Machine-learning estimates, not calculations

crystal  method  remark  work of separation [J/m²]
Fddd TiGe2(010) on R-3m B(10-11)  estimated r2SCAN+rVV10  this method failed a lab check: work of separation  3.3
orthorhombic AlInN₂ (010) [wurtzite (10-10)] grown on tetragonal PtS (110)  estimated r2SCAN+rVV10  -  1.5
P63/mcm Ta5N6(10-10) on P63/mmc WB2(0001)  estimated r2SCAN+rVV10  -  4.6
R-3m Sr3V2O8(01-15) on I-42d CuInSe2(101)  estimated r2SCAN+rVV10  -  0.6
B2 HoRh (111) grown on hexagonal WC (101̄0)  estimated r2SCAN+rVV10  -  3.9
monoclinic Gd₃BiO₃ (100) grown on orthorhombic CuSbS₂ (001)  estimated r2SCAN+rVV10  -  1
tetragonal ThOSe (001) grown on orthorhombic LaAsTe (001)  estimated r2SCAN+rVV10  -  0.7
P63/mmc PtSn(10-11) on Fm-3m YSe(100)  estimated r2SCAN+rVV10  -  2.1